# A fitted model's guesses for real and hypothetical materials

[ML-r2SCAN meta-GGA] BaHgS2 (space group P-4m2, #115): εs = 21
[ML-HSEsol] TlCl2 (space group I4_1/a, #88): εs = 12
[ML-r2SCAN+U and HSE06] CoFe2MoO6 (space group P1, #1): εs = 21
[ML-r2SCAN and r2SCAN+rVV10] alpha-terbium(III) sulfide: εs = 18
[ML-r2SCAN meta-GGA] Ra2Mg2CuP3 (space group P6_3/mmc, #194): εs = 17
[ML-r2SCAN meta-GGA] MgRh2Se4 (space group Fd-3m): εs = 13
[ML-r2SCAN meta-GGA] Y2MgIn2Hg2Te9 (space group Cmc2_1, #36): εs = 16
[ML-r2SCAN meta-GGA] lithium zinc germanate (Li2ZnGeO4) (space group Pc, #7): εs = 7
[ML-r2SCAN+rVV10] MnZr3S8 (space group R-3m, #166): εs = 31
[ML-r2SCAN and r2SCAN+rVV10] Na2MnGeS4 (space group I-4, #82): εs = 7
[ML-r2SCAN and r2SCAN+rVV10] Sr2MgP2 (space group Cmc21): εs = 13
[ML-r2SCAN meta-GGA] CaDy14SnS24 (space group R3, #146): εs = 17